Machine-learning estimates, not calculations

## elemental silicon, H$_{\mathrm{i}}$–Se$_{\mathrm{Si}}$ complex
surrogate HSE06 results
remark: shallow levels aren't counted
transition level above valence band (+1/0): 1.04 eV

## α-quartz silicon(IV) oxide in P3$_{2}$21, #154, V$_{\mathrm{Si}}$–Re$_{\mathrm{Si}}$ complex
estimated HSE06 results
remark: shallow levels aren't counted
transition level above valence band (0/-1): 3.74 eV